ML estimates for known or invented materials (not simulated directly):

| Formula | Symmetry | Functional | Result |
|---|---|---|---|
| B$_{3}$S$_{6}$Sc | P2$_{1}$/c | ML-r2SCAN and r2SCAN+rVV10 | ion-clamped dielectric constant 6.26 |
| C$_{3}$N$_{5}$Y | R-3m | ML-HSE06, on the structure from r2SCAN | electronic contribution to the relative permittivity at the HSE06 level 3.21 |
| O$_{13}$Rb$_{2}$V$_{5}$ | I4mm | ML-HSE06, on the structure from r2SCAN+U | ion-clamped dielectric constant 3.23 |
| Ag$_{2}$BaSe$_{3}$TeTi | P1 | ML-r2SCAN and r2SCAN+rVV10 | ion-clamped dielectric constant 8.3 |
| MoO$_{2}$(HPtO$_{4}$)·H$_{2}$O | P2$_{1}$/m | ML-HSE | ion-clamped dielectric constant 4.32 |
| CaNb2S6 | Pnma | ML-HSE06, on the structure from r2SCAN | electronic contribution to the relative permittivity at the HSE06 level 9.3 |
| As$_{3}$Be$_{4}$Li | R3m | ML-r²SCAN | ion-clamped dielectric constant 9.6 |
| Mn3As7O13F | R3c | ML-r2SCAN+U and HSE06 | ion-clamped dielectric constant 3.23 |